About these data: all values are estimated by a machine-learned model of the named method and are neither calculated nor measured. Some random noise has been added.

Modelling substitutional As on the Si site placed at the Al-on-Si(111) interface (remark: an idealized interface) with ML-predicted r2SCAN, one finds that the minimum segregation energy (interface minus semiconductor interior, at the most favourable site) is about -0.8 eV.
Using ML-predicted r2SCAN, we find that the segregation energy (dopant energy at the best interface site minus that inside the semiconductor) for amorphous Zn0.7Zr0.3O1.3 on Si(001) with one Al atom in an interstitial position at the interface (remark: an idealized interface; a learned potential made the glass) is -4.89 eV.
For the defect binding energy (pair and separate parts all uncharged, positive means bound) for an extra Mn atom between lattice sites adjacent to a single vanadium atom replacing Ga in wurtzite GaN, the ML-predicted HSE06 value is about 1.2 eV.
The ML-predicted r2SCAN result for the segregation energy (dopant energy at the best interface site minus that inside the semiconductor) of a single Pt interstitial at the interface between ScPt3 and Si(001) (remark: an idealized interface) is -1.9 eV.
Based on ML-predicted HSE06, the binding energy (cost of moving the two defects far apart, all species neutral) for SiGe, ordered as zinc blende (the real alloy is random) containing a single Hf atom replacing Si and Sn occupying one Si site as nearest neighbours is estimated at 0.27 eV.
According to ML-predicted r2SCAN, the segregation energy (negative when the best interface site is more stable than a site inside the semiconductor) for the Au2Ga/Si(110) heterointerface hosting Al on the Si sublattice (remark: an idealized interface) equals -1.1 eV.
Entry for the ScZn12/Si(111) heterointerface hosting Be on a host lattice site (remark: an idealized interface): ML-predicted r2SCAN interface segregation energy (lowest-energy interface site minus semiconductor bulk site) = -1.8 eV.
The value we adopt for the ML-predicted r2SCAN segregation energy (best interface site versus semiconductor bulk, negative values favour pile-up) of Ti on Si(110) with N occupying one Si site at the interface (remark: an idealized interface) is -2.9 eV.
The ML-predicted HSE06 prediction for the pair dissociation energy (energy needed to split the neutral pair into isolated neutral defects) of Se at a site normally held by O as a nearest neighbour of the Fe interstitial in polar orthorhombic HfO2 is 0.6 eV.
ML-predicted r2SCAN+rVV10 predicts the relaxed separation work for Ag(111) in contact with α-cristobalite-type SiO2(001) across an interface containing Si at 10.4 atoms per nm² (remark: this method failed a lab check: a work of adhesion's change between two substrates) to be 1.5 J/m2.
ML-predicted r2SCAN interfacial segregation energy for Se at a site normally held by Si sitting between the amorphous Ta0.7Ga0.3O2.2 film and the Si(001) surface (remark: an idealized interface; a learned potential made the glass): about -0.7 eV.
